Note: every value here is a machine-learned estimate of the named method's result; none was calculated or measured. Some random noise has been added.

The ML-estimated DFT-r2SCAN interfacial work of separation for an overlayer of Ru (0001) on Nb2O5 (111) (B-type pentoxide structure) with B at an areal density of 11.9 nm^-2 at the buried interface (remark: not checked against measurements) is 0.9 J/m2.
Property: pair binding energy (isolated defects minus complex) for neutral defects; system: Mg replacing Zr complexed with an interstitial W atom (Mg(Zr)–W(i)) in zircon-type ZrSiO4; ML-estimated DFT-HSE06 value: about 7.09 eV.
Result for a complex of one vacancy and three P on adjoining lattice sites in Ge (germanium) after capturing a single B interstitial, ML-estimated DFT-HSE06 level, interstitial detachment energy (cost of moving the added interstitial far from the cluster, all species neutral): 3.6 eV.
As for Ta (110) bonded to YTaO4 (010) (M′-fergusonite structure) with an amount of F equivalent to 0.57 ML in between (remark: not checked against measurements), the work of separation with ML-estimated DFT-r2SCAN comes out at 0.8 J/m2.
For the pairing energy for neutral defects (> 0 is attractive) of the Nb_Ga-H_i associate in CuAu-I ordered In0.5Ga0.5As (P-4m2, alloy with ordered site occupancy), ML-estimated DFT-HSE06 yields 1.2 eV.
Our ML-estimated DFT-HSE06 estimate of the binding energy (positive if they attract) (between neutral defects) for a nearest-neighbor $\mathrm{Al_{Ti}}$–$\mathrm{Cl_{i}}$ pair in rutile titanium(IV) oxide (P4$_2$/mnm, No. 136) is 1.5 eV.
Within the ML-estimated DFT-r2SCAN approximation, the segregation energy per dopant atom for an interstitial Ru atom at the Ge (001) face beneath a layer of ZrGe2 (remark: an idealized interface) takes the value -3.0 eV.
Q: What is the ML-estimated DFT-HSE06 pair binding energy (neutral charge states, negative if unbound) for Br at a site normally held by Se immediately neighbouring an adsorbed Li atom in MoSe2 monolayer? A: 0.39 eV.
The ML-estimated DFT-HSE06 data give the pairing energy (neutral defects, positive means attraction) for the hydrogen-tungsten pair (H$_{C}$–W$_{i}$) in diamond (C) as 11.0 eV.
In ML-estimated r2SCAN+rVV10, the relaxed work of separation (impurity left on the energetically preferred surface) associated with Mo (110) on SrO-ended SrTiO3 (001) (cubic perovskite structure) with B at an areal density of 6.6 nm^-2 trapped beneath the film (remark: this method failed a lab check: a work of adhesion's change between two substrates) is 1.57 J/m2.
